Approximate values from a learned model (not simulated directly)

When rhombohedral Lu1 S2 Tl1 (space group #166) is calculated with ML-r²SCAN+rVV10, the cohesive energy with SOC is 4.70 eV/atom.

When monoclinic Ac1 La2 Na3 S6 (space group #12) is calculated with ML-r²SCAN+rVV10, the cohesive energy with SOC is 4.93 eV/atom.

We ran ML-DFT-r2SCAN on rhombohedral Au2 La3 Sn1 (space group #160) and found that its cohesive energy with SOC is 4.48 eV/atom.

We ran ML-DFT-r2SCAN on Ba2LaF8 (space group Immm) and found that its cohesive energy with SOC is 5.20 eV/atom.

We ran ML-DFT-r2SCAN on AgPt5 (space group Cmmm) and found that its cohesive energy with SOC is 4.78 eV/atom.

When orthorhombic Ni1 Rh2 Ti5 Zr6 (space group #65) is calculated with ML-DFT-r2SCAN, the cohesive energy with SOC is 5.44 eV/atom.

When tetragonal Cu1 Nb2 Ru1 (space group #123) is calculated with ML-DFT-r2SCAN, the cohesive energy with SOC is 5.78 eV/atom.

When cubic Ag1 Au1 Bi1 La1 (space group #216) is calculated with ML-DFT-r2SCAN, the cohesive energy with SOC is 3.60 eV/atom.

When Sc6SbGa2Te3 (space group C2/m) is calculated with ML-DFT-r2SCAN, the cohesive energy with SOC is 4.26 eV/atom.

We ran ML-DFT-r2SCAN on cubic Al2 Co1 Hf2 W1 Zn2 (space group #216) and found that its cohesive energy with SOC is 4.49 eV/atom.

When hexagonal Ga1 Ni2 Sb1 (space group #194) is calculated with ML-DFT-r2SCAN, the cohesive energy with SOC is 3.86 eV/atom.

We ran ML-DFT-r2SCAN on tetragonal Mn4 N5 Si1 (space group #87) and found that its cohesive energy with SOC is 4.82 eV/atom.